Machine-learning estimates, not calculations

| compound | functional | work of separation [J/m²] |
|---|---|---|
| orthorhombic Sr2Ta2O7(010) deposited on tetragonal Sr3Ti2O7(001) | ML-estimated r2SCAN+rVV10 | 1.1 |